According to ML-PBEsol + spin-orbit coupling, YOsSi₃ (space group I4mm) has an electrical resistivity at 300 K of 32.6 μΩ·cm.
According to ML-r²SCAN, La3Te4 (space group I-43d) has an electrical resistivity at 300 K of 272 μΩ·cm.
At the ML-r²SCAN level, Ca₇B₂Mo₉O₆ (space group P3m1) shows an electrical resistivity at 300 K of 52 μΩ·cm.
According to ML-PBEsol, In₈As₃SO₄ (space group Cm) has an electrical resistivity at 300 K of 63 μΩ·cm.